Estimated by a model fitted to DFT

Crystal, Functional, Remark, Result
Fm3̄m Pb(111) deposited on I4/mmm Ba₄As₂O(001), estimated r2SCAN+rVV10, this method failed a lab check: work of separation, work of separation (WoS) 0.93 J/m²
P21/m HfSe3(10-1) on R-3m CdCl2(0001), estimated r2SCAN+rVV10, -, work of separation (WoS) 0.24 J/m²
P63/mmc Ti2AlN(10-10) on Fm-3m Cu(111), estimated r2SCAN+rVV10, -, work of separation (WoS) 2.11 J/m²
P4/mbm Ta₃B₂(110) deposited on Fd3̄m NdPt₂(110), estimated r2SCAN+rVV10, -, work of separation (WoS) 4.41 J/m²
Pmmn CuTe(001) deposited on F4̄3m AgI(111)B, estimated r2SCAN+rVV10, this method failed a lab check: work of separation, work of separation (WoS) 0.25 J/m²
I4/mcm Zr₂Ni(101) deposited on F4̄3m NbRuSb(110), estimated r2SCAN+rVV10, this method failed a lab check: work of separation, work of separation (WoS) 3.47 J/m²
P6̄m2 WC(101̄1) deposited on Pnma Ru₂Si(001), estimated r2SCAN+rVV10, -, work of separation (WoS) 4.54 J/m²
I4/mmm ZrAl3(001) on Fdd2 PtF4(010), estimated r2SCAN+rVV10, this method failed a lab check: work of separation, work of separation (WoS) 4.19 J/m²
Fm3̄m HfN(100) deposited on Fm3̄m Li₃Sb(100), estimated r2SCAN+rVV10, this method failed a lab check: work of separation, work of separation (WoS) 1.48 J/m²
C2/m MgV₂O₆(001) deposited on P4₂/mnm ZnF₂(110), estimated r2SCAN+rVV10, -, work of separation (WoS) 0.49 J/m²
Pm-3m SrTiO3(100) on Pm-3m K3OI(100), estimated r2SCAN+rVV10, -, work of separation (WoS) 2.48 J/m²
I4̄2d AgInSe₂(101) deposited on P3̄m1 MgCl₂(0001), estimated r2SCAN+rVV10, -, work of separation (WoS) 0.15 J/m²
P3̄m1 Co₂AlSi₂(0001) deposited on I4/m Ti₄O₅(100), estimated r2SCAN+rVV10, -, work of separation (WoS) 2.52 J/m²
Cmcm BaPd(010) deposited on I4₁/amd ZrSiO₄(110), estimated r2SCAN+rVV10, this method failed a lab check: work of separation, work of separation (WoS) 0.71 J/m²
Im3̄m Nb(111) deposited on I4̄2d MgGeP₂(110), estimated r2SCAN+rVV10, this method failed a lab check: work of separation, work of separation (WoS) 3.64 J/m²
Pm3̄m CsCl(110) deposited on P3̄m1 Nd₂O₂Se(0001), estimated r2SCAN+rVV10, -, work of separation (WoS) 0.41 J/m²
F4̄3m ZnS(110) deposited on Pnma BaCO₃(101), estimated r2SCAN+rVV10, -, work of separation (WoS) 0.49 J/m²
P6₃/mmc Cd(101̄1) deposited on P4₂/mnm CrO₂(110), estimated r2SCAN+rVV10, -, work of separation (WoS) 1.25 J/m²
R3̄m KHoS₂(0001) deposited on Fm3̄m Rb₂PbCl₆(111), estimated r2SCAN+rVV10, -, work of separation (WoS) 0.51 J/m²
P2₁/m Pt₆Si₅(001) deposited on P6₃/mmc Tc(0001), estimated r2SCAN+rVV10, -, work of separation (WoS) 4.41 J/m²
P4/mmm MnGa(001) deposited on Pm3̄m SrTiO₃(100), estimated r2SCAN+rVV10, this method failed a lab check: work of separation, work of separation (WoS) 2.52 J/m²
MoSi-terminated Mo₃Si(001)–Co(0001) interface, estimated r2SCAN+rVV10, "this method has passed no lab check, and failed one on pairs that react", interfacial cleavage energy 4.48 J/m²
Pna2₁ MgSiN₂(100) deposited on I4/mmm Ca₂ZnN₂(110), estimated r2SCAN+rVV10, -, work of separation (WoS) 1.2 J/m²
Pnma PtSi(100) on P-3m1 Mg3Nb6O11(0001), estimated r2SCAN+rVV10, this method failed a lab check: work of separation, work of separation (WoS) 1.84 J/m²